Approximate values: calculated results with some random noise added.

The approximate r²SCAN+rVV10 with HSE06 band edges result for the conduction band offset E_c(RbCl) − E_c(MgO) of RbCl(100) (Fm-3m) on MgO(100) (Fm-3m) is about -1.59 eV.
The table lists the approximate r²SCAN (VASP, on a learned potential's structure, coarse mesh) segregation energy normalized by the number of defects for a Σ27(552) grain boundary in Mo with C at interstitial site 2 and substitutional S at the tight site as about -2.38 eV.
Within the approximate PBE0 approximation, the charge-state transition level (-1/-2) referenced to the VBM for a Mg_Ga-Mg_Ga pair in monoclinic gallia takes the value 1.24 eV.
The approximate r²SCAN+rVV10 with HSE06 band edges result for the conduction band offset E_c(LaScO3) − E_c(BaTiO3) of LaScO3(100) (Pnma) on BaTiO3(11-20) (R3m) is about 2.40 eV.
We report the approximate r2SCAN interface segregation energy with respect to a bulk-like site in In0.5Ga0.5As for the S-for-As or S-for-P substitution at the heterointerface of In0.5Ga0.5As on (001)-oriented InP (1.43×10¹⁴ per cm²) as about -0.01 eV.
Result for BiScO3/Sr0.5Pb0.5Hf0.5Ti0.5O3 on Sr0.5Pb0.5Hf0.5Ti0.5O3(001) (remark: this method failed a lab check: barrier for electrons), approximate dielectric-dependent hybrid + SOC level, conduction band offset E_c(Sr0.5Pb0.5Hf0.5Ti0.5O3) − E_c(BiScO3): about -0.11 eV.
For reference, the approximate r²SCAN+rVV10 work of separation W_sep for the TiAl(101) (P4/mmm)/Nb2AlC(0001) (P63/mmc) interface is 4.7 J m-2.
